Rough figures, taken from calculations and perturbed at random

Within approximate HSE06, a vacancy of O next to a vacancy of O in polar orthorhombic HfO2 is found to have a location of ε(-2/-4) above the valence band edge of 5.3 eV.
Within approximate HSE06, a vacancy on the cadmium site next to a vacancy on the cadmium site in zinc-blende CdTe (remark: v_Cd–v_Cd(0) can rearrange into a lower defect; the host may rearrange around v_Cd–v_Cd(0); v_Cd–v_Cd can rearrange into a lower defect) is found to have an energy gain upon v_Cd(0) + v_Cd(0) → v_Cd–v_Cd(0) of 0.84 eV.
Within approximate HSE06, N on O's site next to Ta on Hf's site in Hf0.5Zr0.5O2 in hafnia's polar orthorhombic form, with Hf and Zr in alternate (001) planes (remark: some electrons of N_O–Ta_Hf(-4) may be the host's own; some electrons of Ta_Hf(-3) may be the host's own) is found to have a complex binding energy, N_O(-1) + Ta_Hf(-3) → N_O–Ta_Hf(-4) of -0.46 eV.
The Al_Zn-V_Te pair in ZnTe (F-43m) was studied in approximate HSE06 (remark: Al_Zn–v_Te can rearrange into a lower defect; v_Te can rearrange into a lower defect), where its equilibrium binding energy at the valence band's top equals -1.11 eV.
C occupying one O site adjacent to Sn substituting for In in c-In2O3 was studied in approximate HSE06 (remark: C_O–Sn_In(+7) has rearranged away from the named sites; C_O–Sn_In(+7) may not be converged; C_O–Sn_In(+5) may not be converged), where its +7/+5 ionization level above the VBM equals 0.77 eV.
Within approximate HSE06, hafnium substituting for aluminum paired with sulfur in place of one nitrogen atom in wurtzite AlN (P63mc) is found to have a complex binding energy for total charge +1 of 0.21 eV.
The nearest-neighbour pair of the Zn_In substitutional defect and Si on the In sublattice in zinc-blende InP was studied in approximate HSE06, where its reaction energy gain for Si_In(+1) + Zn_In(-1) → Si_In–Zn_In(0) equals 0.28 eV.
Within approximate HSE06, a nearest-neighbor pair of substitutional N on the O sublattice and a N_O substitution in rutile GeO2 is found to have a thermodynamic -1/-2 level above the valence band of 3.04 eV.
Zinc replacing a gallium atom paired with a gallium vacancy in zinc-blende GaAs was studied in approximate HSE06 (remark: Zn_Ga–v_Ga can rearrange into a lower defect; v_Ga can rearrange into a lower defect), where its stabilization energy of the pair in Zn_Ga(-1) + v_Ga(-2) → Zn_Ga–v_Ga(-3) equals -0.46 eV.
Within approximate HSE06, Sc substituting for Mg and a single O vacancy on neighbouring sites in rock-salt MgO is found to have a neutral binding energy of 0.63 eV.
A single Hf atom replacing La as a nearest neighbour of Al occupying one La site in hexagonal La2O3 was studied in approximate HSE06 (remark: a level of Hf_La(0) may be missing), where its E_B (neutral) equals 0.44 eV.
Within approximate HSE06, a nearest-neighbor pair of scandium replacing a gallium atom and arsenic substituting for nitrogen in wurtzite GaN is found to have a binding energy (positive if they attract) (between neutral defects) of -0.37 eV.
Within approximate HSE06, the La_Zr-Nb_Zr complex in monoclinic ZrO2 (P21/c) is found to have a +1/0 charge-state transition energy above the VBM of 0.75 eV.
A nearest-neighbor pair of Si on the B site and S replacing a N atom in c-BN was studied in approximate HSE06, where its charge-neutral pair binding energy equals 0.11 eV.
Si-site Bi with an adjacent Si vacancy in the 0 charge state in SiC (F-43m) (3C, unpaired electrons: 1) was studied in approximate r2SCAN (remark: The lowest form's or the saddle's largest moves, in the smaller cell and then in HSE06, add up to over 0.8 Å, so HSE06's value is less sure), where its migration barrier (in all three dimensions) equals 5.1 eV.
The W monovacancy as a nearest neighbour of an empty Se lattice site in 2H-WSe2 (P63/mmc) was studied in approximate HSE06 (remark: v_Se–v_W(-3) may not be converged; the host may rearrange around v_Se–v_W(-2)), where its (-2/-3) level measured from the valence band maximum equals 1.26 eV.